Figure 3. Structure of Mg3HgF8, whose ML-estimated elastic stiffness c_44 is 43.8 GPa.
<!-- Sr3.59Ge0.41 ML-estimated elastic constant C44: 11.4 GPa -->